Estimates, from a fitted model

# ML-estimated modulus of compression [GPa]; ML-estimated formation enthalpy [eV/atom]; ML-estimated highest zone-center phonon frequency [meV]
Cd2OsSe6 | 55 -0.36 31.6
Cd0.8Be0.2Se | 59 -0.72 57.8
hexagonal Sr6Er2Ti4O17 (space group P6_3/mmc) | 139 -3.51 99.6
AuCrSe2 | 62 -0.48 37.1
Sr2CoCu2Bi2O8 | 73 -1.69 78.6
Fe0.71Mn0.29 | 136 -0.01 38.4
Y4FeBRu4O17 | 180 -2.47 114
monoclinic Zn(FeF4)F (space group C2/c) | 62 -2.56 78.9
Li2As3O13 | 29.3 -0.98 126
EuZn5P4 | 69 -0.63 38.0
LaCu2As2 | 85 -0.74 25.8
LiLaSnAu (space group F-43m) | 68 -0.75 32.9
FeRhNi | 191 -0.12 31.7
PrSi12Ru4 | 170 -0.48 58.7
RbNa3GaH7 | 20.1 -0.25 200
Rb6YB3O9 | 44.1 -2.55 158
SrAs5F27 | 11.7 -2.41 98.3
Ca0.11Mn2Tl1.89O7 | 204 -1.50 86.4
Ti0.96Co0.04S2 | 46.7 -1.42 46.4
BaTl2O4 | 111 -1.50 70.0
Ru4As3 | 193 -0.26 39.2
YbRh2Ge2 | 138 -0.87 35.8
Ta2GeO6 | 142 -2.68 113
EuTi2AsO8 | 139 -2.89 117
V0.9Ho0.1 | 133 -0.01 39.4
LiGa3Se5 | 38.1 -0.90 45.0
Ca0.2Fe0.8O | 136 -1.83 70.8
TaAlZn2O6 | 185 -2.68 103
La1.98Nd0.02Zr2O7 | 167 -3.88 92.5
Al2V0.935O4.408F1.7H0.3 | 109 -3.12 161
HoS3 | 57 -1.54 59.6
MnClO | 32.3 -1.70 88.5